Learned estimates of DFT results for known or invented materials.

According to ML-r2SCAN+rVV10 with HSE06 band edges, 1L-PbI$_2$/ZrSiSe (remark: this method failed a lab check) has an n-type barrier height of 0.7 eV. According to ML-r2SCAN+rVV10 with HSE06 band edges, 1L-GeSe/Co (10$\bar{1}$0) (remark: this method failed a lab check) has an n-type barrier height of 0.8 eV. At the ML-r2SCAN+rVV10 with HSE06 band edges level, 1L-GaS/Mg (0001) (remark: this method failed a lab check) shows an n-type barrier height of 0.4 eV. At the ML-r2SCAN+rVV10 with HSE06 band edges level, 1L-WSSe (S side down)/Ti$_2$CCl$_2$ (remark: this method failed a lab check) shows an n-type barrier height of 0.7 eV. According to ML-r2SCAN+rVV10 with HSE06 band edges, 1L-MoS$_2$/Td-WTe$_2$ (remark: this method failed a lab check) has an n-type barrier height of 0.5 eV. According to ML-r2SCAN+rVV10 with HSE06 band edges, monolayer SnS on Tl(10-10) (remark: this method failed a lab check) has an n-type barrier height of 0.7 eV. At the ML-r2SCAN+rVV10 with HSE06 band edges level, 1L-WSi$_2$N$_4$/PdBi$_2$ (remark: this method failed a lab check) shows an n-type barrier height of 0.7 eV. At the ML-r2SCAN+rVV10 with HSE06 band edges level, 1L-PtTe$_2$/Zn (0001) (remark: this method failed a lab check) shows an n-type barrier height of 0.6 eV.